Machine-learning estimates, not calculations

{"formula": "bixbyite In2O3", "sg": "Ia-3", "case": "interstitial H next to interstitial Ni", "xc": "ML-predicted HSE06", "binding energy of the complex (H_i^• + Ni_i^• → (H_i-Ni_i)^••, isolated defects minus complex) [eV]": -0.29}
{"formula": "4H-SiC", "sg": "P6_3mc", "case": "pair made of Zn at the Si position and a Li interstitial", "xc": "ML-predicted HSE06", "binding energy of the complex (Zn_Si′′ + Li_i^• → (Zn_Si-Li_i)′, isolated defects minus complex) [eV]": 1.65}